Estimates, from a fitted model

Columns: ML-estimated formation enthalpy [eV/atom]; ML-estimated highest Γ-point phonon frequency [cm⁻¹]; ML-estimated Vickers hardness [GPa]; ML-estimated volume per atom V₀ [Å³]; ML-estimated Debye temperature θ_D [kelvins]
Nd2SnO5 | -3.14, 691, 7.6, 14.60, 399
Ga2Cu2O5 | -1.60, 740, 7.5, 10.85, 436
Li2Gd2H2O5 | -2.63, 1846, 4.53, 10.26, 416
MnCu4 | 0.01, 249, 2.61, 12.48, 328
OsIn (Pm-3m) | 0.21, 191, 3.82, 17.08, 270
NbS2Cl | -1.19, 457, 2.32, 21.5, 247
Ta5Pt3 | -0.49, 231, 8.8, 16.74, 283
CeC | -0.47, 655, 6.7, 18.91, 286
ZnCd(CO3)2 | -1.62, 1440, 3.82, 10.41, 445
In2TeSe2 | -0.56, 232, 1.52, 33.0, 156
PbIn | -0.04, 83.0, 0.337, 28.3, 100
Mn4Ga11 (P-1) | -0.16, 265, 4.53, 15.27, 351
GdBrS | -2.30, 293, 1.77, 27.6, 198
Cl3Tl | -0.82, 330, 0.464, 28.7, 123
Rb2SbBr5 | -1.32, 193, 0.493, 37.0, 131
Cu0.92Ca0.3105Co1.7595S4 | -0.62, 395, 4.97, 15.85, 376
CaGaAlO4 | -3.04, 844, 6.8, 13.40, 469
Na2Co3Pd4F24 | -1.87, 606, 3.46, 12.99, 284
AlVCo2W3 | -0.15, 398, 11.6, 13.72, 362
Tl6As4S9 (P1) | -0.30, 367, 0.362, 26.1, 143
Na2SnCl6 | -1.59, 320, 0.62, 26.4, 180
ScSeF | -2.92, 402, 4.20, 19.14, 336
Cs2Se | -1.32, 102, 0.401, 44.1, 114
MgB3H5O8 | -2.04, 3202, 3.98, 8.01, 589